Crystal  Symmetry  Theory  SOC-induced conduction-band spin splitting [meV]
BiPSe4  C2/c  ML-r2SCAN + spin-orbit coupling  0
NbCd₇Br₁₉  Cmme  ML-r2SCAN + spin-orbit coupling  0